Bi25GaO39 (P1) by ML-r²SCAN shifted to the HSE06 gap => direct absorption edge (α = 10 μm⁻¹) 4.18 eV